Neural-network predictions for known or invented materials (not simulated directly)

an AlBe gate on Al2O3 was studied in ML-r²SCAN (remark: a learned potential made the glass; this method failed a lab check), where its effective work function equals 3.61 eV.